Output of a DFT surrogate for real and hypothetical materials.

With ML-HSE06, we obtain for Br₃S₂Ti₂ (space group P1̄) an ion-clamped dielectric constant of 5.83. Calculations on NaCo(SO4)2 (space group C2/m) with ML-HSE06 yield an ion-clamped dielectric constant of 3.24. Calculations on Dy₂S₂Te (space group P1) with ML-r2SCAN and r2SCAN+rVV10 yield an ion-clamped dielectric constant of 6.88. Calculations on Cu₂Se (space group P4₁2₁2) with ML-r²SCAN yield an ε∞ (r2SCAN) of 13.4. Calculations on FeK₄Te₃ (space group Cmc2₁) with ML-HSE06 yield an ion-clamped dielectric constant of 4.17. With ML-HSE06, we obtain for Rb2Tl4V2PtF14 (space group P-3m1) an ion-clamped dielectric constant of 2.79. With ML-r²SCAN, we obtain for O₈P₂SnTi (space group P2₁/m) an ion-clamped dielectric constant of 3.72. Calculations on NiO₁₂Ti₄ (space group P1) with ML-HSE06 yield an ion-clamped dielectric constant of 5.53. With ML-r²SCAN, we obtain for Ge₃Hf₄O₂₄Sr₈Ti (space group P1̄) an ε∞ (r2SCAN) of 4.27. With ML-r²SCAN, we obtain for GeNi₃O₈ (space group R3̄m) an ion-clamped dielectric constant of 8.01. With ML-HSE06, we obtain for FeMg₂O₆W (space group P2₁/c) an ion-clamped dielectric constant of 4.55. With ML-r2SCAN+U and HSE06, we obtain for Sr6BiLa(BO3)6 (space group R3c) an ion-clamped dielectric constant of 3.13.